Within ML-r2SCAN+rVV10, the Cs$_{4}$B$_{9}$S$_{9}$ (010) surface in P$\bar{1}$, #2 is found to have an ionization potential of 4.69 eV.
Within ML-r2SCAN meta-GGA, the CaIn$_{2}$N$_{2}$ (10$\bar{1}$1) surface in P6$_{3}$/mmc, #194 is found to have an ionization potential of 3.48 eV.
Within ML-GGA-PBEsol, the (101) surface of PbZr2TiO8 in I-42m is found to have an ionization potential of 6.96 eV.
Within ML-r2SCAN meta-GGA, the NaNbN$_{2}$ (101) surface in I$\bar{4}$2d, #122 is found to have an ionization potential of 3.70 eV.
Within ML-r2SCAN+rVV10, the Ga$_{4}$GeSe$_{4}$ (110) surface in I$\bar{4}$, #82 is found to have an ionization potential of 5.68 eV.
the SrCaSiO$_{4}$ (001) surface in P2$_{1}$/c, #14 was studied in ML-r2SCAN meta-GGA, where its ionization potential equals 4.60 eV.
Within ML-r2SCAN+rVV10, the CsNpF$_{6}$ (0001) surface in R$\bar{3}$, #148 is found to have an ionization potential of 6.43 eV.
Within ML-r2SCAN+rVV10, the Mg$_{3}$Cd$_{2}$As$_{2}$S$_{2}$ (10$\bar{1}$7) surface in R$\bar{3}$m, #166 is found to have an ionization potential of 4.38 eV.
the Fr$_{2}$Ni$_{5}$Ga$_{2}$V$_{2}$O$_{14}$ (021) surface in P$\bar{1}$, #2 was studied in ML-r2SCAN+U+rVV10, where its ionization potential equals 4.85 eV.
the AuIn$_{5}$Se$_{8}$ (001) surface in P$\bar{4}$2m, #111 was studied in ML-r2SCAN+rVV10, where its ionization potential equals 5.94 eV.
the Na$_{5}$SiHSeS$_{3}$ (11$\bar{1}$) surface in P2/c, #13 was studied in ML-r2SCAN meta-GGA, where its ionization potential equals 4.53 eV.
the Al$_{6}$Sb$_{4}$Se$_{3}$ (010) surface in Cc, #9 was studied in ML-r2SCAN+rVV10, where its ionization potential equals 5.38 eV.